Machine-learning estimates (not calculations).

[ML-r2SCAN] Cs3Bi2CuS5 (space group R3m): ∂Eg/∂p = 34 meV/GPa
[ML-r2SCAN+U] CuInTiF6 (space group C2/m): ∂Eg/∂p = -28 meV/GPa
[ML-r2SCAN] LuBiTc2O6 (space group R3): ∂Eg/∂p = -5 meV/GPa
[ML-r2SCAN] CsAlP4O12 (space group C2/m): ∂Eg/∂p = 88 meV/GPa
[ML-r2SCAN+rVV10] Ge4TeO6 (space group Cc): ∂Eg/∂p = -62 meV/GPa
[ML-r2SCAN+U] Dy2AlCr3F15 (space group Pmma) (remark: 4f levels left out): ∂Eg/∂p = -21 meV/GPa
[ML-r2SCAN+U] Ag2NaRhF6 (space group C2/m): ∂Eg/∂p = 10 meV/GPa
[ML-r2SCAN+rVV10] YBi15O24 (space group Pm): ∂Eg/∂p = -38 meV/GPa